Machine-learning estimates, not calculations

According to ML-predicted DFT (r2SCAN), diffusion of the Cl_{C}-V_{C} complex in carborundum (SiC) [No. 186] (4H, 1+ charge state) has a migration barrier of 4 eV.